## Cs5IrO6 (space group C2/m)
ML-r²SCAN results
states at Fermi level: 0.556 per eV per atom

## Mg4Ti8V3Ga6Ag3 (space group I4/mmm)
ML-r²SCAN results
states at Fermi level: 0.450 per eV per atom

## LaPd2Ga (space group Pnma)
ML-r²SCAN results
states at Fermi level: 0.502 per eV per atom

## Mg2Sb11Te13 (space group P4/mmm)
ML-r²SCAN+rVV10 results
states at Fermi level: 0.303 per eV per atom

## Ti3ON2 (space group P-3m1)
ML-r²SCAN results
states at Fermi level: 0.487 per eV per atom

## Ti10Nb5Fe12Cu3 (space group C2/m)
ML-r²SCAN results
states at Fermi level: 0.65 per eV per atom

## Ti4AlSnC2 (space group P-6m2)
ML-r²SCAN results
states at Fermi level: 0.336 per eV per atom

## Cu8Fe23Ru (space group P4/mmm)
ML-r²SCAN results
states at Fermi level: 0.61 per eV per atom